cubic yttrium hexaboride (111)/marcasite-type copper diselenide (101) junction; ML-r2SCAN+rVV10 (remark: this method failed a lab check); work of separation: 1.23 J m-2
cubic titanium carbide (100)/tetragonal indium bismuthide (001) junction; ML-r2SCAN+rVV10 (remark: this method failed a lab check); work of separation: 0.62 J m-2